| Compound | Method | Remark | n-type Schottky barrier [eV] |
|---|---|---|---|
| monolayer arsenene on Pt3Sn(111) | ML-r²SCAN+rVV10 with HSE06 band edges | this method failed a lab check | 0.74 |
| Cu(111)–1L ZrSe3 interface | ML-r²SCAN+rVV10 with HSE06 band edges | this method failed a lab check | 0.25 |
| monolayer HfSe2 on NiSi2(110) | ML-r²SCAN+rVV10 with HSE06 band edges | this method failed a lab check | 0.30 |
| monolayer WSSe (Se side down) on NiTe2 | ML-r²SCAN+rVV10 with HSE06 band edges | this method failed a lab check | 1.25 |
| Bi(0001)–1L ZrNCl interface | ML-r²SCAN+rVV10 with HSE06 band edges | this method failed a lab check | 0.19 |
| As(01-12)–1L MoS2 interface | ML-r²SCAN+rVV10 with HSE06 band edges | this method failed a lab check | 0.40 |
| Ru(10-11)–1L HfSe2 interface | ML-r²SCAN+rVV10 with HSE06 band edges | this method failed a lab check | 0.29 |
| NbSe2–1L phosphorene interface | ML-r²SCAN+rVV10 with HSE06 band edges | this method failed a lab check | 1.33 |